Estimates from a network trained on simulations for possibly hypothetical materials (not simulated directly).

With ML-DFT (r2SCAN), we obtain for WBaO$_3$F$_2$ in P2$_1$ a high-frequency dielectric constant of 3.15.
With ML-DFT (r2SCAN), we obtain for β-strontium aluminate in P6$_3$22 a r2SCAN high-frequency relative permittivity of 2.76.
With ML-HSE06, on the structure from r2SCAN+rVV10, we obtain for YLiGe$_2$Se$_4$ in Cm an optical dielectric constant ε$_∞$ calculated with HSE06 of 11.3.
With ML-r2SCANh, we obtain for Cu2CdTiS4 in P-42m a high-frequency dielectric constant of 6.22.
Calculations on barium tellurite (BaTeO$_3$) in R3m with ML-DFT (r2SCAN) yield a high-frequency dielectric constant of 4.24.
Calculations on BiFe$_3$Ta$_3$Sb$_2$ in P3m1 with ML-DFT (r2SCAN) yield a high-frequency dielectric constant of 21.6.
Calculations on Mg2SeS in P4/mmm with ML-DFT (r2SCAN) yield a r2SCAN high-frequency relative permittivity of 5.36.
Calculations on Li2WO4 in R-3 with ML-r2SCAN and r2SCAN+rVV10 yield a high-frequency dielectric constant of 2.69.